Estimated by a model fitted to DFT

Within ML-predicted r²SCAN+rVV10, a film of niobium-tin (100) (Pm-3n) on lithium iodide (100) (Fm-3m) (remark: this method failed a lab check: work of separation) is found to have a work of separation of 0.67 J/m^2.
a film of NdCd (111) (Pm-3m) on B13C2 (0001) (R-3m) was studied in ML-predicted r²SCAN+rVV10, where its work of separation equals 3.89 J/m^2.
P42/mnm TaO2(100) on I-42d ZnCN2(110) was studied in ML-predicted r²SCAN+rVV10 (remark: this method failed a lab check: work of separation), where its work of separation equals 0.96 J/m^2.
I4/mmm SrGa4(103) on Pnma IrSi(011) was studied in ML-predicted r²SCAN+rVV10, where its work of separation equals 2.26 J/m^2.
Within ML-predicted r²SCAN+rVV10, a film of bismuth dioxide (100) (C2/c) on zinc sulfide (110) (F-43m) is found to have a work of separation of 0.52 J/m^2.
Within ML-predicted r²SCAN+rVV10, V(110) on CaO(110) (rock salt structure) (remark: this method failed a lab check: a work of adhesion's change between two substrates) is found to have a work of separation of 2.31 J/m^2.
a film of YGe (001) (Cmcm) on AuSn (10-11) (P63/mmc) was studied in ML-predicted r²SCAN+rVV10, where its work of separation equals 1.91 J/m^2.
a film of niobium phosphide (103) (I41md) on potassium (100) (Im-3m) was studied in ML-predicted r²SCAN+rVV10, where its work of separation equals 1.13 J/m^2.
a film of barium ditelluride (100) (I4/mcm) on RbSmSe2 (0001) (R-3m) was studied in ML-predicted r²SCAN+rVV10, where its work of separation equals 0.44 J/m^2.
Within ML-predicted r²SCAN+rVV10, Pm-3m CoGa(110) on P42/mnm RuIn3(101) (remark: this method failed a lab check: work of separation) is found to have a work of separation of 2.44 J/m^2.
a film of Co2MnSn (111) (Fm-3m) on hafnium oxide (001) (P42/nmc) was studied in ML-predicted r²SCAN+rVV10 (remark: this method failed a lab check: work of separation), where its work of separation equals 1.84 J/m^2.
Within ML-predicted r²SCAN+rVV10, P4/mmm NbRu(101) on F-43m CdTe(111)B (remark: this method failed a lab check: work of separation) is found to have a work of separation of 1.98 J/m^2.
Within ML-predicted r²SCAN+rVV10, a film of titanium trialuminide (101) (I4/mmm) on nickel nitride (10-11) (P6322) is found to have a work of separation of 4.56 J/m^2.
Within ML-predicted r²SCAN+rVV10, I4/mcm Cr5B3(101) on I4mm Pb2ZrTiO6(100) [perovskite (110)] (remark: this method failed a lab check: work of separation) is found to have a work of separation of 2.98 J/m^2.
Within ML-predicted r²SCAN+rVV10, Fm-3m Cu(111) on Pm-3m AuZn(110) is found to have a work of separation of 2.96 J/m^2.
Within ML-predicted r²SCAN+rVV10, a film of thorium monophosphide (100) (Fm-3m) on MgSe2 (100) (Pa-3) (remark: this method failed a lab check: work of separation) is found to have a work of separation of 1.13 J/m^2.
Within ML-predicted r²SCAN+rVV10, a film of nickel diantimonide (101) (Pnnm) on tungsten carbide (10-10) (P-6m2) is found to have a work of separation of 2.07 J/m^2.
a film of carbon (0001) (P63/mmc) on tin selenide (100) (Pnma) was studied in ML-predicted r²SCAN+rVV10 (remark: this method failed a lab check: work of separation), where its work of separation equals 0.28 J/m^2.
Within ML-predicted r²SCAN+rVV10, a film of cobalt monosilicide (100) (P213) on cuprous chromite (1-102) (R-3m) (remark: this method failed a lab check: work of separation) is found to have a work of separation of 1.91 J/m^2.
Within ML-predicted r²SCAN+rVV10, a film of tetrairon nitride (100) (Pm-3m) on Cu3Au (111) (Pm-3m) is found to have a work of separation of 3.4 J/m^2.
Within ML-predicted r²SCAN+rVV10, a film of niobium phosphide (001) (I41md) on gallium antimonide (110) (F-43m) (remark: this method failed a lab check: work of separation) is found to have a work of separation of 2.5 J/m^2.
a film of vanadium nitride (100) (Fm-3m) on tantalum diboride (10-11) (P6/mmm) was studied in ML-predicted r²SCAN+rVV10, where its work of separation equals 1.78 J/m^2.
a film of hafnium triselenide (001) (P21/m) on barium oxide (100) (Fm-3m) was studied in ML-predicted r²SCAN+rVV10, where its work of separation equals 0.43 J/m^2.
the interface between aluminum (001) and FeSi-structured rhodium silicide (001) was studied in ML-predicted r²SCAN+rVV10 (remark: this method has passed no lab check, and failed one on pairs that react), where its work of separation equals 2.58 J/m^2.